crystal  space group  functional  formation energy per atom [eV atom⁻¹]
orthorhombic Sn₄BiSb  Pmmm, orthorhombic  ML-r2SCAN+rVV10  0.10
monoclinic LiAl₃Zn₅In  C2, monoclinic  ML-r2SCAN  -0.01